Estimates for ideal, clean interfaces

| Compound | Theory | Remark | Result |
|---|---|---|---|
| β-BaCu4S3 (011) on an orthorhombic Au2O3 (110) substrate | surrogate r2SCAN+rVV10 | - | work of interfacial separation 2.61 J/m2 |
| Fd-3m HfMo2(100) on Cmcm ScGe(111) | surrogate r2SCAN+rVV10 | - | work of interfacial separation 3.43 J/m2 |
| I4/mcm W2B(211) on Fm-3m Ca(100) | surrogate r2SCAN+rVV10 | - | work of interfacial separation 2.73 J/m2 |
| orthorhombic YSi (010) on a monoclinic Te2O5 (001) substrate | surrogate r2SCAN+rVV10 | this method failed a lab check: work of separation | work of interfacial separation 2.65 J/m2 |
| tetragonal AgAlS2 (101) on a trigonal Se (10-10) substrate | surrogate r2SCAN+rVV10 | - | work of interfacial separation 0.42 J/m2 |
| WC-type ZrTe (11-20) on a trigonal BaMg2P2 (0001) substrate | surrogate r2SCAN+rVV10 | this method failed a lab check: work of separation | work of interfacial separation 1.09 J/m2 |
| wurtzite-derived Zn2PN3 (100) on a hexagonal CuAlO2 (11-20) substrate | surrogate r2SCAN+rVV10 | - | work of interfacial separation 1.73 J/m2 |
| Li(110) on PdCoO2(01−12) (delafossite structure) | surrogate r2SCAN+rVV10 | this method has passed no lab check, and failed one on pairs that react | work of separation (WoS) 2.59 J/m2 |
| Os (0001)/RuB2 (210) | surrogate r2SCAN+rVV10 | this method has passed no lab check, and failed one on pairs that react | work of separation (WoS) 4.21 J/m2 |
| B2 TmTl (110) on a B32 LiGa (111) substrate | surrogate r2SCAN+rVV10 | - | work of interfacial separation 1.3 J/m2 |
| cubic YB12 (100) on a cubic LaRu2 (110) substrate | surrogate r2SCAN+rVV10 | - | work of interfacial separation 4.39 J/m2 |
| cubic YPt3 (100) on a tetragonal RbAgO (110) substrate | surrogate r2SCAN+rVV10 | this method failed a lab check: work of separation | work of interfacial separation 1.16 J/m2 |
| orthorhombic IrGe (001) on a cubic HoTe (100) substrate | surrogate r2SCAN+rVV10 | - | work of interfacial separation 1.8 J/m2 |
| CsCl-type TiRe (110) on a cubic CaO (100) substrate | surrogate r2SCAN+rVV10 | this method failed a lab check: work of separation | work of interfacial separation 1.25 J/m2 |
| orthorhombic PdSi (011) on a hexagonal PdTe (10-10) substrate | surrogate r2SCAN+rVV10 | - | work of interfacial separation 1.63 J/m2 |
| Ba (110)/HfSiO4 (101) | surrogate r2SCAN+rVV10 | this method failed a lab check: a work of adhesion's change between two substrates | work of separation (WoS) 1.39 J/m2 |